Machine-learning estimates, not calculations

## fcc Pt (100) on hexagonal WS2 (0001)
ML-estimated r2SCAN+rVV10 results
remark: this method failed a lab check: work of separation
W_sep: 1.56 J/m²